AlGaAs2 (001) [P-4m2] [zincblende (100)]/LaOS (110) [Cmce] heterostructure, coincidence cell 2 by ML-r2SCAN+rVV10 with HSE06 band edges => valence band offset ΔE_v (positive if lower in LaOS) 0.2 eV
LaScO3 (001) [Pnma]/RbBr (100) [Fm-3m] heterostructure, coincidence cell 2 by ML-r2SCAN+rVV10 with HSE06 band edges => valence band offset ΔE_v (positive if lower in RbBr) 0.8 eV
Li3P (0001) [P6_3/mmc]/ZnSe (110) [F-43m] heterostructure by ML-r2SCAN+rVV10 with HSE06 band edges => valence band offset ΔE_v (positive if lower in ZnSe) 1.0 eV
HfO2 (101) [P4_2/nmc]/MgTe2O5 (010) [Pbcn] heterostructure by ML-r2SCAN+rVV10 with HSE06 band edges => valence band offset ΔE_v (positive if lower in MgTe2O5) -1.7 eV
Pnma ScAlO3(100) on R-3m BaGeF6(01-12) by ML-r2SCAN+rVV10 with HSE06 band edges => valence band offset ΔE_v (positive if lower in BaGeF6) 3.1 eV
KMgH3 (110) [Pm-3m]/CaF2 (110) [Fm-3m] heterostructure by ML-r2SCAN+rVV10 with HSE06 band edges => valence band offset ΔE_v (positive if lower in CaF2) 4.7 eV
Fm-3m NiO(100) on I41/amd TaBO4(110) by ML-r2SCAN+rVV10 with HSE06 band edges => valence band offset ΔE_v (positive if lower in TaBO4) 2.5 eV
F-43m GaAs(111)B on P63mc ZnO(11-20) by ML-r2SCAN+rVV10 with HSE06 band edges => valence band offset ΔE_v (positive if lower in ZnO) 1.9 eV
CaIn2P2 (0001) [P6_3/mmc]/La2O3 (0001) [P-3m1] heterostructure, coincidence cell 2 by ML-r2SCAN+rVV10 with HSE06 band edges => valence band offset ΔE_v (positive if lower in La2O3) 3.0 eV
CaSb2O6 (11-20) [P-31m]/BaTiO3 (210) [P4mm] heterostructure by ML-r2SCAN+rVV10 with HSE06 band edges => valence band offset ΔE_v (positive if lower in BaTiO3) -1.5 eV
Pm-3m SrTiO3(110) on I4/mmm Ca4Bi2O(001) by ML-r2SCAN+rVV10 with HSE06 band edges => valence band offset ΔE_v (positive if lower in Ca4Bi2O) -3.7 eV
Cm ScAl3N4(010) [wurtzite (11-20)] on P42/mnm MgF2(101), fit 2 by ML-r2SCAN+rVV10 with HSE06 band edges => valence band offset ΔE_v (positive if lower in MgF2) 4.0 eV
Na2Se (111) [Fm-3m]/K3Bi (0001) [P6_3/mmc] heterostructure by ML-r2SCAN+rVV10 with HSE06 band edges => valence band offset ΔE_v (positive if lower in K3Bi) -2.0 eV
KBr (100) [Fm-3m]/ZnSnAs2 (110) [I-42d] heterostructure by ML-r2SCAN+rVV10 with HSE06 band edges => valence band offset ΔE_v (positive if lower in ZnSnAs2) -2.4 eV
R-3c Fe2O3(0001) on Fm-3m LiF(100) by ML-r2SCAN+rVV10 with HSE06 band edges => valence band offset ΔE_v (positive if lower in LiF) 3.5 eV
BaGeO3 (001) [P2_12_12_1]/SrO2 (001) [I4/mmm] heterostructure by ML-r2SCAN+rVV10 with HSE06 band edges => valence band offset ΔE_v (positive if lower in SrO2) -1.1 eV
F-43m InP(100) on I-42d AgGaTe2(101) by ML-r2SCAN+rVV10 with HSE06 band edges => valence band offset ΔE_v (positive if lower in AgGaTe2) -0.3 eV
BaTiO3 (11-20) [R3m]/CuRhO2 (01-12) [R-3m] heterostructure by ML-r2SCAN+rVV10 with HSE06 band edges => valence band offset ΔE_v (positive if lower in CuRhO2) -2.2 eV
Fm-3m LiBr(100) on Fm-3m KCl(100) by ML-r2SCAN+rVV10 with HSE06 band edges => valence band offset ΔE_v (positive if lower in KCl) 1.0 eV
GeSb2Te4 (0001) [R-3m]/CaSb2O6 (10-12) [P-31m] heterostructure by ML-r2SCAN+rVV10 with HSE06 band edges => valence band offset ΔE_v (positive if lower in CaSb2O6) 3.5 eV
Mg2Sn (111) [Fm-3m]/NaErS2 (10-14) [R-3m] heterostructure by ML-r2SCAN+rVV10 with HSE06 band edges (remark: 4f levels left out) => valence band offset ΔE_v (positive if lower in NaErS2) 2.9 eV
Te2SO7 (010) [Pmn2_1]/CuSbS2 (001) [Pnma] heterostructure by ML-r2SCAN+rVV10 with HSE06 band edges => valence band offset ΔE_v (positive if lower in CuSbS2) -3.7 eV
KAlF4 (001) [P4/mbm]/MgTe2O5 (001) [Pbcn] heterostructure by ML-r2SCAN+rVV10 with HSE06 band edges => valence band offset ΔE_v (positive if lower in MgTe2O5) -3.7 eV
BaZnOS (010) [Cmcm]/C (111) [Fd-3m] heterostructure by ML-r2SCAN+rVV10 with HSE06 band edges => valence band offset ΔE_v (positive if lower in C) -0.5 eV
ZnSe (110) [F-43m]/TiPtSn (110) [F-43m] heterostructure by ML-r2SCAN+rVV10 with HSE06 band edges => valence band offset ΔE_v (positive if lower in TiPtSn) -1.3 eV
GaAsO4 (0001) [P3_121]/MoSe2 (0001) [P6_3/mmc] heterostructure by ML-r2SCAN+rVV10 with HSE06 band edges => valence band offset ΔE_v (positive if lower in MoSe2) -3.2 eV
Li3TaO4 (001) [C2/c]/ZrS2 (0001) [P-3m1] heterostructure by ML-r2SCAN+rVV10 with HSE06 band edges => valence band offset ΔE_v (positive if lower in ZrS2) -0.7 eV
CdS (110) [F-43m]/CaHI (001) [P4/nmm] heterostructure by ML-r2SCAN+rVV10 with HSE06 band edges => valence band offset ΔE_v (positive if lower in CaHI) 0.3 eV
Fd-3m Si(100) on R-3m Bi2GeTe4(0001) by ML-r2SCAN+rVV10 with HSE06 band edges => valence band offset ΔE_v (positive if lower in Bi2GeTe4) 0.1 eV
ScPO4 (100) [I4_1/amd]/ZnS (100) [F-43m] heterostructure by ML-r2SCAN+rVV10 with HSE06 band edges => valence band offset ΔE_v (positive if lower in ZnS) -3.2 eV
Zr3GeO8 (103) [I-42m]/Ca2Al2O5 (010) [Ima2] heterostructure by ML-r2SCAN+rVV10 with HSE06 band edges => valence band offset ΔE_v (positive if lower in Ca2Al2O5) -0.7 eV
CdTe (110) [F-43m]/RbHoSe2 (10-14) [R-3m] heterostructure by ML-r2SCAN+rVV10 with HSE06 band edges (remark: 4f levels left out) => valence band offset ΔE_v (positive if lower in RbHoSe2) 0.3 eV